A fitted model's guesses for known or invented materials (not simulated directly).

| crystal | space group | theory | elastic constant (C12) [GPa] |
|---|---|---|---|
| KCa<sub>2</sub>(BO<sub>3</sub>)Cl<sub>2</sub> | R32 | ML-r²SCAN | 39 |
| Y<sub>2</sub>PdPtNi<sub>4</sub> | F-43m | ML-r²SCAN | 114 |
| Ru<sub>6</sub>Co<sub>7</sub> | R-3m | ML-r²SCAN | 171 |
| SrSi<sub>7</sub>NiPt<sub>2</sub> | Pmmm | ML-r²SCAN | 88 |
| SmHf2NbSn2Ge8 | P-3m1 | ML-r²SCAN | 66 |
| AgSbCaTe<sub>4</sub> | I-4 | ML-r²SCAN+rVV10 | 20 |
| MoFe<sub>4</sub>Sr | F-43m | ML-r²SCAN | 69 |
| Y8Pd4S3 | C2/m | ML-r²SCAN | 54 |
| Ni<sub>3</sub>V<sub>2</sub>Se<sub>8</sub> | Pbam | ML-r²SCAN | 14 |
| Al<sub>3</sub>Cu<sub>3</sub>Cr<sub>2</sub> | Pmmm | ML-r²SCAN | 89 |
| Ti<sub>4</sub>NbSnC<sub>2</sub> | P-6m2 | ML-r²SCAN | 94 |
| Sr<sub>8</sub>PdN<sub>4</sub> | R-3m | ML-r²SCAN | 23 |
| Sc<sub>10</sub>Sn<sub>3</sub>Te<sub>3</sub> | P-62m | ML-r²SCAN | 55 |
| KSr<sub>3</sub>Tl<sub>2</sub>P<sub>3</sub>S<sub>12</sub> | P1 | ML-r²SCAN+rVV10 | 15 |
| RuCuAg<sub>2</sub> | Cmmm | ML-r²SCAN | 119 |
| Be2CrCu6B5 | I4/mmm | ML-r²SCAN | 113 |